Estimates for ideal, clean interfaces

Q: What does estimated r²SCAN+rVV10 give for hexagonal Ti2AlC(0001) with a trigonal TiTe2(0001) overlayer?
A: The work of separation W_sep is 2.36 J m⁻².

Q: What does estimated r²SCAN+rVV10 give for cubic AlAs(110) with a hexagonal NbN(10-11) overlayer (remark: this method failed a lab check: work of separation)?
A: The work of separation W_sep is 2.32 J m⁻².

Task: estimate the estimated r²SCAN+rVV10 result for trigonal CdAs2O6(10-10) with a cubic K2PtCl6(100) overlayer.
Answer: work of separation W_sep 0.32 J m⁻²

Task: estimate the estimated r²SCAN+rVV10 result for the interface between Cr(110) and W2B(101) (remark: this method has passed no lab check, and failed one on pairs that react).
Answer: work of separation W_sep 4.59 J m⁻²

Q: What does estimated r²SCAN+rVV10 give for Pnma Ni3B(010) on I-42d CuInS2(101) (remark: this method failed a lab check: work of separation)?
A: The work of separation W_sep is 2.73 J m⁻².

Q: What does estimated r²SCAN+rVV10 give for the interface between Ir(001) and tungsten carbide-structured TaN(10−10) (remark: this method has passed no lab check, and failed one on pairs that react)?
A: The work of separation W_sep is 3.15 J m⁻².

Task: estimate the estimated r²SCAN+rVV10 result for cubic MgPd(100) with a fcc Pb(110) overlayer.
Answer: work of separation W_sep 2.27 J m⁻²

Task: estimate the estimated r²SCAN+rVV10 result for Pm-3m TiIr3(111) on R-3m TlBiTe2(0001) (remark: this method failed a lab check: work of separation).
Answer: work of separation W_sep 0.88 J m⁻²